{"compound": "Pm-3m ScPd3(111) on P63/mmc CrSb(0001)", "method": "ML-r²SCAN+rVV10", "remark": "this method failed a lab check", "interfacial work of separation [J m-2]": 2.9}
{"compound": "orthorhombic YGe₃(010)/monoclinic Al₂O₃(100) interface", "method": "ML-r²SCAN+rVV10", "remark": "this method failed a lab check", "interfacial work of separation [J m-2]": 0.9}
{"compound": "hexagonal NbB₂(0001)/SiO₂(001) [P4₁2₁2] interface", "method": "ML-r²SCAN+rVV10", "remark": "this method failed a lab check", "interfacial work of separation [J m-2]": 2.7}
{"compound": "monoclinic Ga₂O₃(100)/orthorhombic SiB₃(100) interface, lattice match 3", "method": "ML-r²SCAN+rVV10", "remark": "this method failed a lab check", "interfacial work of separation [J m-2]": 1.7}
{"compound": "trigonal ZrTe₂(0001)/hexagonal MoTe₂(0001) interface", "method": "ML-r²SCAN+rVV10", "remark": "this method failed a lab check", "interfacial work of separation [J m-2]": 0.3}
{"compound": "cubic Ag(111)/tetragonal Zr₉S₂(001) interface", "method": "ML-r²SCAN+rVV10", "remark": "this method failed a lab check", "interfacial work of separation [J m-2]": 2.6}
{"compound": "cubic Pt(110)/cubic Ag₃PO₄(110) interface", "method": "ML-r²SCAN+rVV10", "remark": "this method failed a lab check", "interfacial work of separation [J m-2]": 1.9}
{"compound": "HfO₂(010) [Pbca]/rhombohedral MgCN₂(011̄2) interface", "method": "ML-r²SCAN+rVV10", "remark": "this method failed a lab check", "interfacial work of separation [J m-2]": 1.4}
{"compound": "rhombohedral RbHoO₂(0001)/SiC(110) [F4̄3m] interface", "method": "ML-r²SCAN+rVV10", "remark": "this method failed a lab check", "interfacial work of separation [J m-2]": 0.5}
{"compound": "cubic MgO(100)/hexagonal Ti₅Si₃(0001) interface", "method": "ML-r²SCAN+rVV10", "remark": "this method failed a lab check", "interfacial work of separation [J m-2]": 1.4}
{"compound": "cubic Mg₃P₂(110)/cubic ScAl₃(111) interface", "method": "ML-r²SCAN+rVV10", "remark": "this method failed a lab check", "interfacial work of separation [J m-2]": 1.4}
{"compound": "P63/mmc Zr(0001) on F-43m CuBr(110)", "method": "ML-r²SCAN+rVV10", "remark": "this method failed a lab check", "interfacial work of separation [J m-2]": 2.3}
{"compound": "cubic Co₂MnGe(100)/orthorhombic Ca₃GeO(110) interface", "method": "ML-r²SCAN+rVV10", "remark": "this method failed a lab check", "interfacial work of separation [J m-2]": 2.1}
{"compound": "tetragonal WB(112)/tetragonal Zr₃GeO₈(001) interface", "method": "ML-r²SCAN+rVV10", "remark": "this method failed a lab check", "interfacial work of separation [J m-2]": 1.7}
{"compound": "rhombohedral Ga₂O₃(011̄2)/trigonal BaMg₂Sb₂(0001) interface", "method": "ML-r²SCAN+rVV10", "remark": "this method failed a lab check", "interfacial work of separation [J m-2]": 1.4}
{"compound": "tetragonal TiSb₂(101)/rhombohedral LaCuO₂(011̄2) interface", "method": "ML-r²SCAN+rVV10", "remark": "this method failed a lab check", "interfacial work of separation [J m-2]": 1.1}
{"compound": "trigonal Ni₂In₃(0001)/cubic TaC(100) interface", "method": "ML-r²SCAN+rVV10", "remark": "this method failed a lab check", "interfacial work of separation [J m-2]": 1.7}
{"compound": "hexagonal MoSe₂(0001)/orthorhombic CaCl₂(100) interface", "method": "ML-r²SCAN+rVV10", "remark": "this method failed a lab check", "interfacial work of separation [J m-2]": 0.2}
{"compound": "Fm-3m ZrC(100) on I4/mmm Sr3Ti2O7(001)", "method": "ML-r²SCAN+rVV10", "remark": "this method failed a lab check", "interfacial work of separation [J m-2]": 0.8}
{"compound": "Pm-3m FeCo(110) on Fm-3m Ag(111)", "method": "ML-r²SCAN+rVV10", "remark": "this method failed a lab check", "interfacial work of separation [J m-2]": 2.9}
{"compound": "monoclinic MgWO₄(010)/tetragonal CaCrO₄(110) interface, lattice match 2", "method": "ML-r²SCAN+rVV10", "remark": "this method failed a lab check", "interfacial work of separation [J m-2]": 0.6}
{"compound": "tetragonal BaO₂(001)/tetragonal CuMnAs(001) interface", "method": "ML-r²SCAN+rVV10", "remark": "this method failed a lab check", "interfacial work of separation [J m-2]": 2.0}
{"compound": "cubic Pt(111)/IrSi₂(111) [Fddd] interface, lattice match 4", "method": "ML-r²SCAN+rVV10", "remark": "this method failed a lab check", "interfacial work of separation [J m-2]": 4.1}
{"compound": "cubic Na(100)/rhombohedral Y₆WO₁₂(101̄1) interface", "method": "ML-r²SCAN+rVV10", "remark": "this method failed a lab check", "interfacial work of separation [J m-2]": 0.9}
{"compound": "tetragonal HfO₂(001)/orthorhombic NdRhO₃(100) interface", "method": "ML-r²SCAN+rVV10", "remark": "this method failed a lab check", "interfacial work of separation [J m-2]": 2.4}
{"compound": "cubic CsF(100)/cubic CdTe(110) interface", "method": "ML-r²SCAN+rVV10", "remark": "this method failed a lab check", "interfacial work of separation [J m-2]": 0.2}
{"compound": "tetragonal Sr₂TiO₄(001)/SrHfN₂(001) [P4/nmm] interface, lattice match 2", "method": "ML-r²SCAN+rVV10", "remark": "this method failed a lab check", "interfacial work of separation [J m-2]": 1.2}
{"compound": "I4/mcm FeSn2(110) on P-3m1 BaMg2As2(0001)", "method": "ML-r²SCAN+rVV10", "remark": "this method failed a lab check", "interfacial work of separation [J m-2]": 1.0}
{"compound": "orthorhombic Ag₃Sn(100)/hexagonal Y₅Si₃(101̄0) interface", "method": "ML-r²SCAN+rVV10", "remark": "this method failed a lab check", "interfacial work of separation [J m-2]": 2.2}
{"compound": "hexagonal Si₃N₄(0001)/hexagonal Ta₄AlC₃(0001) interface", "method": "ML-r²SCAN+rVV10", "remark": "this method failed a lab check", "interfacial work of separation [J m-2]": 4.0}
{"compound": "cubic ScS(100)/cubic LaPd₃(100) interface", "method": "ML-r²SCAN+rVV10", "remark": "this method failed a lab check", "interfacial work of separation [J m-2]": 2.4}
{"compound": "I4/mmm Sr3Ti2O7(001) on P-6m2 LiPd(10-10)", "method": "ML-r²SCAN+rVV10", "remark": "this method failed a lab check", "interfacial work of separation [J m-2]": 1.3}